Machine-learning estimates, not calculations

* rutile IrO2(101) on top of orthorhombic FeB(001): ML-predicted r2SCAN+rVV10 work of separation 3.33 J m-2
* cubic Laves phase YPt2(110) on top of monoclinic Pt3Si(10-1): ML-predicted r2SCAN+rVV10 work of separation 3.99 J m-2
* Ce(001) on VC(110) (rock salt structure): ML-predicted r2SCAN+rVV10 (remark: this method has passed no lab check, and failed one on pairs that react) work of separation 4.47 J m-2
* orthorhombic PtGe(101) on top of B2 TbMg(110): ML-predicted r2SCAN+rVV10 work of separation 3 J m-2
* chalcopyrite AgAlTe2(103) on top of orthorhombic BaPdS2(110): ML-predicted r2SCAN+rVV10 work of separation 0.48 J m-2
* cubic Mo3Ge(100) on top of cubic Laves phase HfMo2(100): ML-predicted r2SCAN+rVV10 work of separation 5.2 J m-2
* Hf(0001) deposited on valentinite-type Sb2O3(100): ML-predicted r2SCAN+rVV10 (remark: this method failed a lab check: a work of adhesion's change between two substrates) work of separation 1.25 J m-2
* Fm-3m Pt(100) on Fm-3m Ag(100): ML-predicted r2SCAN+rVV10 work of separation 3.73 J m-2
* bcc Li(110) on top of rhombohedral AlF3(01-12): ML-predicted r2SCAN+rVV10 (remark: this method failed a lab check: work of separation) work of separation 1.05 J m-2
* cubic LaRu2(110) on top of cubic C(110): ML-predicted r2SCAN+rVV10 (remark: this method failed a lab check: work of separation) work of separation 4.46 J m-2
* perovskite PrScO3(001) on top of tetragonal PbTiO3(100): ML-predicted r2SCAN+rVV10 work of separation 1.97 J m-2
* orthorhombic GeSe(100) on top of hexagonal MnTe(10-12): ML-predicted r2SCAN+rVV10 work of separation 0.4 J m-2